Surrogate-model predictions

## P63/mmc Be(0001) on Fm-3m NaF(100)
ML-estimated r²SCAN+rVV10 results
remark: this method failed a lab check: work of separation
work of separation: 0.31 J/m2

## YGe3(010) on top of ZnAl2O4(100)
ML-estimated r²SCAN+rVV10 results
remark: this method failed a lab check: work of separation
work of separation: 3.05 J/m2

## Ir4Si5(001) on top of PtGe(001)
ML-estimated r²SCAN+rVV10 results
work of separation: 3.32 J/m2

## YVO4(100) on top of KNdS2(0001)
ML-estimated r²SCAN+rVV10 results
work of separation: 0.36 J/m2

## NaH(100) on top of Ag2SiO3(010)
ML-estimated r²SCAN+rVV10 results
work of separation: 1.35 J/m2

## Rh(110) on top of PaAs(100)
ML-estimated r²SCAN+rVV10 results
work of separation: 4.42 J/m2

## RhF3(01-12) on top of Li3Sb(111)
ML-estimated r²SCAN+rVV10 results
work of separation: 2.18 J/m2

## Ta2B(001) on top of Pd(111)
ML-estimated r²SCAN+rVV10 results
work of separation: 5.35 J/m2

## Sc3InN(110) on top of Hf2Si(001)
ML-estimated r²SCAN+rVV10 results
work of separation: 2.26 J/m2

## CaCrO4(100) on top of Cs2TeCl6(111)
ML-estimated r²SCAN+rVV10 results
work of separation: 0.37 J/m2

## Os(0001) on top of Re(10-10)
ML-estimated r²SCAN+rVV10 results
work of separation: 5.62 J/m2

## SrS(100) on top of CuFeO2(01-12)
ML-estimated r²SCAN+rVV10 results
work of separation: 0.7 J/m2

## GdSb(100) on top of Cu(100)
ML-estimated r²SCAN+rVV10 results
work of separation: 1.87 J/m2

## Pnma NiGe(101) on P63/mmc NiSb(0001)
ML-estimated r²SCAN+rVV10 results
work of separation: 3.24 J/m2

## InTe(110) on top of NbSe2(0001)
ML-estimated r²SCAN+rVV10 results
work of separation: 0.51 J/m2

## Im-3m Nb(110) on P63/mmc Zr(10-11)
ML-estimated r²SCAN+rVV10 results
work of separation: 3.84 J/m2